Estimates for ideal, clean interfaces

film of monoclinic Sr2Ru3O10(10-1) on tetragonal FePd(001)
functional: estimated r²SCAN+rVV10
work of separation W_sep: 5.1 J/m²

Pm-3m YZn(110) on P4/ncc Sr3SiO5(110)
functional: estimated r²SCAN+rVV10
remark: this method failed a lab check: work of separation
work of separation W_sep: 1.3 J/m²

film of cubic HfRu(110) on cubic CoSi(110)
functional: estimated r²SCAN+rVV10
work of separation W_sep: 4.2 J/m²

interface between Pt(111) and NbSi2(0001) (C40 type)
functional: estimated r²SCAN+rVV10
remark: this method has passed no lab check, and failed one on pairs that react
work of separation W_sep: 4.4 J/m²

film of cubic LiZn(111) on cubic PdCu3(110)
functional: estimated r²SCAN+rVV10
work of separation W_sep: 2.9 J/m²

Pm-3m YPd3(100) on I4/mcm Ni2B(101)
functional: estimated r²SCAN+rVV10
work of separation W_sep: 3.6 J/m²

Pbcn FeAl3Si2(001) on Pa-3 RuSe2(100)
functional: estimated r²SCAN+rVV10
remark: this method failed a lab check: work of separation
work of separation W_sep: 2.2 J/m²

film of cubic Laves phase ScNi2(100) on trigonal CaIr2P2(10-10)
functional: estimated r²SCAN+rVV10
remark: this method failed a lab check: work of separation
work of separation W_sep: 3.3 J/m²

film of hexagonal MoN(10-10) on orthorhombic YSi(111)
functional: estimated r²SCAN+rVV10
work of separation W_sep: 2.8 J/m²

Pnma LaAsTe(001) on Fm-3m SrO(100)
functional: estimated r²SCAN+rVV10
work of separation W_sep: 0.8 J/m²

film of orthorhombic InS(100) on orthorhombic SrBi2Ta2O9(100)
functional: estimated r²SCAN+rVV10
work of separation W_sep: 0.4 J/m²

film of tetragonal Mo2N(101) on hexagonal SrPd5(10-10)
functional: estimated r²SCAN+rVV10
work of separation W_sep: 4.6 J/m²

film of cubic CoSi2(110) on orthorhombic Sc2S3(001)
functional: estimated r²SCAN+rVV10
remark: this method failed a lab check: work of separation
work of separation W_sep: 1.6 J/m²

film of α-Al(111) on body-centered cubic V(110)
functional: estimated r²SCAN+rVV10
work of separation W_sep: 4.2 J/m²

film of tetragonal ZnSnP2(110) on rhombohedral KHoS2(10-14)
functional: estimated r²SCAN+rVV10
work of separation W_sep: 0.6 J/m²

film of orthorhombic Y3TaO7(100) on t-ZrO2(100)
functional: estimated r²SCAN+rVV10
work of separation W_sep: 2.3 J/m²